Machine-learning estimates for materials that may not exist (not calculations).

rhombohedral Ca3Al2N4 (space group R3m), at 300 K | ML-r²SCAN | frequency below which heat is carried (90%) 276 cm-1
monoclinic Sr2Cu(AsO4)2 (space group C2/m), at 300 K | ML-r²SCAN | frequency below which heat is carried (90%) 247 cm-1
hexagonal Y6PdF10 (space group P-6m2), at 300 K | ML-r2SCAN+rVV10 | frequency below which heat is carried (90%) 154 cm-1
GaAuAl2Te4 (space group I-4), at 300 K | ML-r2SCAN+rVV10 | frequency below which heat is carried (90%) 97 cm-1
Mn12ZnBi14O44 (space group P1), at 300 K | ML-r2SCAN+U | frequency below which heat is carried (90%) 206 cm-1
tetragonal ZnCoRhO4 (space group P4_122), at 300 K | ML-r2SCAN+U | frequency below which heat is carried (90%) 150 cm-1
trigonal KYZn4P4 (space group P-3m1), at 300 K | ML-r2SCAN+rVV10 | frequency below which heat is carried (90%) 138 cm-1
monoclinic CoAs3O9 (space group Cc), at 300 K | ML-r2SCAN+U | frequency below which heat is carried (90%) 154 cm-1
monoclinic CeZr6Sn16TcO48 (space group C2/m), at 300 K | ML-r²SCAN | frequency below which heat is carried (90%) 190 cm-1
monoclinic Cs2K3PuO6 (space group C2/m), at 300 K | ML-r²SCAN | frequency below which heat is carried (90%) 253 cm-1
cubic Er2Os2O7 (space group Fd-3m), at 300 K | ML-r²SCAN | frequency below which heat is carried (90%) 172 cm-1
cubic Sm2Te2O7 (space group Fd-3m), at 300 K | ML-r²SCAN | frequency below which heat is carried (90%) 186 cm-1
hexagonal Zn5Re3O15Br (space group P6_3cm), at 300 K | ML-r²SCAN | frequency below which heat is carried (90%) 129 cm-1
orthorhombic Bi2SeS2 (space group Pnma), at 300 K | ML-r²SCAN | frequency below which heat is carried (90%) 95 cm-1
rhombohedral Zn3SeO6 (space group R-3), at 300 K | ML-r²SCAN | frequency below which heat is carried (90%) 161 cm-1
orthorhombic NaBiZrS4 (space group Imma), at 300 K | ML-r²SCAN | frequency below which heat is carried (90%) 114 cm-1
monoclinic Cd3Co9H8C10O18 (space group P2_1), at 300 K | ML-r²SCAN | frequency below which heat is carried (90%) 116 cm-1
monoclinic Pd3V2O9 (space group C2/c), at 300 K | ML-r2SCAN+U | frequency below which heat is carried (90%) 154 cm-1
cubic CuMnSc4Se4S4 (space group F-43m), at 300 K | ML-r²SCAN | frequency below which heat is carried (90%) 110 cm-1
orthorhombic Ba2NiZrS5 (space group Cmc2_1), at 300 K | ML-r2SCAN+rVV10 | frequency below which heat is carried (90%) 113 cm-1
trigonal RbSbO3 (space group P-31c), at 300 K | ML-r²SCAN | frequency below which heat is carried (90%) 305 cm-1
Mg2VO3(PO4) (space group Cm), at 300 K | ML-r2SCAN+U | frequency below which heat is carried (90%) 279 cm-1
monoclinic Al6Zn3Cu3Te13Pb (space group Cm), at 300 K | ML-r2SCAN+rVV10 | frequency below which heat is carried (90%) 72.6 cm-1
cubic Na8TiP4 (space group Fd-3m), at 300 K | ML-r²SCAN | frequency below which heat is carried (90%) 140 cm-1